formula	space group	functional	εs
Zn2FeTi3O8	R-3m	ML-r2SCAN+U and HSE06	17.3